{"compound": "β-Ga2O3/β-AlGaO3 on β-In0.5Ga1.5O3(010)", "method": "an ML model of a dielectric-dependent hybrid with spin–orbit coupling", "remark": "this method failed a lab check", "conduction-band offset (second layer minus the first layer) [eV]": 0.98}
{"compound": "YxBi1−xScO3 (x = 0.5)/Ba0.5Ca0.5Zr0.25Hf0.75O3, pseudomorphic on Ba0.5Pb0.5Zr0.5Sn0.5O3(001)", "method": "an ML model of a dielectric-dependent hybrid with spin–orbit coupling", "remark": "this method failed a lab check", "conduction-band offset (second layer minus the first layer) [eV]": 0.59}
{"compound": "β-Al1.25In0.5Ga0.25O3/β-AlxIn1−xGaO3 (x = 0.75), pseudomorphic on β-In0.25Ga1.75O3(−201)", "method": "an ML model of a dielectric-dependent hybrid with spin–orbit coupling", "remark": "this method failed a lab check", "conduction-band offset (second layer minus the first layer) [eV]": -0.17}
{"compound": "Sr0.5Pb0.5SnO3/NaSbO3 on K0.5Ag0.5NbO3(001)", "method": "an ML model of a dielectric-dependent hybrid with spin–orbit coupling", "remark": "this method failed a lab check", "conduction-band offset (second layer minus the first layer) [eV]": -1.69}
{"compound": "SrGeO3/KTaxNb1−xO3 (x = 0.5), pseudomorphic on BaTiO3(001)", "method": "an ML model of a dielectric-dependent hybrid with spin–orbit coupling", "remark": "this method failed a lab check", "conduction-band offset (second layer minus the first layer) [eV]": 0.93}
{"compound": "β-(AlxGa1−x)2O3 (x = 0.375)/β-(AlxGa1−x)2O3 (x = 0.625), pseudomorphic on β-Al1.5Ga0.5O3(010)", "method": "an ML model of a dielectric-dependent hybrid with spin–orbit coupling", "remark": "this method failed a lab check", "conduction-band offset (second layer minus the first layer) [eV]": 0.56}
{"compound": "SrZrO3/PbHfxTi1−xO3 (x = 0.25), pseudomorphic on Sr0.5Pb0.5TiO3(001)", "method": "an ML model of a dielectric-dependent hybrid with spin–orbit coupling", "remark": "this method failed a lab check", "conduction-band offset (second layer minus the first layer) [eV]": -1.95}
{"compound": "β-Al0.25In0.25Ga1.5O3/β-(InxGa1−x)2O3 (x = 0.25), pseudomorphic on β-Al0.25Ga1.75O3(001)", "method": "an ML model of a dielectric-dependent hybrid with spin–orbit coupling", "remark": "this method failed a lab check", "conduction-band offset (second layer minus the first layer) [eV]": -0.36}
{"compound": "LaYO3/SrxPb1−xSnO3 (x = 0.5), pseudomorphic on Ba0.5Sr0.5TiO3(001)", "method": "an ML model of a dielectric-dependent hybrid with spin–orbit coupling", "remark": "this method failed a lab check", "conduction-band offset (second layer minus the first layer) [eV]": -3.13}
{"compound": "Ba0.5Sr0.5TiO3/SrSn0.5Ti0.5O3 on LaScO3(001)", "method": "an ML model of a dielectric-dependent hybrid with spin–orbit coupling", "remark": "this method failed a lab check", "conduction-band offset (second layer minus the first layer) [eV]": 1.18}
{"compound": "NaTaO3/KTaO3 on SrSnSe3(001)", "method": "an ML model of a dielectric-dependent hybrid with spin–orbit coupling", "remark": "this method failed a lab check", "conduction-band offset (second layer minus the first layer) [eV]": -0.42}
{"compound": "BaZrO3/KNb0.75Sb0.25O3 on Ba0.5Pb0.5TiO3(001)", "method": "an ML model of a dielectric-dependent hybrid with spin–orbit coupling", "remark": "this method failed a lab check", "conduction-band offset (second layer minus the first layer) [eV]": -1.99}
{"compound": "β-(AlxGa1−x)2O3 (x = 0.25)/β-Al1.25In0.25Ga0.5O3, pseudomorphic on β-Al1.5Ga0.5O3(001)", "method": "an ML model of a dielectric-dependent hybrid with spin–orbit coupling", "remark": "this method failed a lab check", "conduction-band offset (second layer minus the first layer) [eV]": 0.22}
{"compound": "β-(AlxGa1−x)2O3 (x = 0.625)/β-(AlxGa1−x)2O3 (x = 0.75), pseudomorphic on β-AlGaO3(010)", "method": "an ML model of a dielectric-dependent hybrid with spin–orbit coupling", "remark": "this method failed a lab check", "conduction-band offset (second layer minus the first layer) [eV]": 0.19}
{"compound": "β-(AlxGa1−x)2O3 (x = 0.25)/β-(AlxGa1−x)2O3 (x = 0.625), pseudomorphic on β-Al0.75In0.5Ga0.75O3(−201)", "method": "an ML model of a dielectric-dependent hybrid with spin–orbit coupling", "remark": "this method failed a lab check", "conduction-band offset (second layer minus the first layer) [eV]": 0.66}
{"compound": "Ba0.5Sr0.5Ti0.5Ge0.5O3/BiAlxSc1−xO3 (x = 0.25), pseudomorphic on KTaO3(001)", "method": "an ML model of a dielectric-dependent hybrid with spin–orbit coupling", "remark": "this method failed a lab check", "conduction-band offset (second layer minus the first layer) [eV]": -0.14}
{"compound": "BaxSr1−xZrO3 (x = 0.5)/BaxCa1−xHfO3 (x = 0.5), pseudomorphic on SrZr0.5Sn0.5O3(001)", "method": "an ML model of a dielectric-dependent hybrid with spin–orbit coupling", "remark": "this method failed a lab check", "conduction-band offset (second layer minus the first layer) [eV]": 0.44}
{"compound": "LaxBi1−xScO3 (x = 0.5)/BaHfxSn1−xO3 (x = 0.75), pseudomorphic on LaIn0.25Y0.75O3(001)", "method": "an ML model of a dielectric-dependent hybrid with spin–orbit coupling", "remark": "this method failed a lab check", "conduction-band offset (second layer minus the first layer) [eV]": 1.30}
{"compound": "β-Al0.25In0.5Ga1.25O3/β-(AlxGa1−x)2O3 (x = 0.625), pseudomorphic on β-Al1.25In0.5Ga0.25O3(001)", "method": "an ML model of a dielectric-dependent hybrid with spin–orbit coupling", "remark": "this method failed a lab check", "conduction-band offset (second layer minus the first layer) [eV]": 1.23}
{"compound": "β-Al0.75Ga1.25O3/β-Al1.25In0.5Ga0.25O3 on β-Al0.25Ga1.75O3(001)", "method": "an ML model of a dielectric-dependent hybrid with spin–orbit coupling", "remark": "this method failed a lab check", "conduction-band offset (second layer minus the first layer) [eV]": -0.22}
{"compound": "β-Ga2O3/β-(AlxGa1−x)2O3 (x = 0.625), pseudomorphic on β-Ga2O3(001)", "method": "an ML model of a dielectric-dependent hybrid with spin–orbit coupling", "remark": "this method failed a lab check", "conduction-band offset (second layer minus the first layer) [eV]": 1.09}
{"compound": "SrSnO3/CaSnO3, pseudomorphic on PbSnO3(001)", "method": "an ML model of a dielectric-dependent hybrid with spin–orbit coupling", "remark": "this method failed a lab check", "conduction-band offset (second layer minus the first layer) [eV]": 0.21}
{"compound": "β-(AlxGa1−x)2O3 (x = 0.25)/β-Al0.75In0.5Ga0.75O3, pseudomorphic on β-Al0.75In0.25GaO3(010)", "method": "an ML model of a dielectric-dependent hybrid with spin–orbit coupling", "remark": "this method failed a lab check", "conduction-band offset (second layer minus the first layer) [eV]": -0.52}
{"compound": "BaHf0.5Ti0.5O3/KNbO3 on La0.5Bi0.5ScO3(001)", "method": "an ML model of a dielectric-dependent hybrid with spin–orbit coupling", "remark": "this method failed a lab check", "conduction-band offset (second layer minus the first layer) [eV]": -1.22}